Properties predicted by machine learning (not simulated directly)

[ML-r2SCAN+rVV10] bilayer AuI (remark: this method failed a lab check): W_sep = 0.262 J m⁻²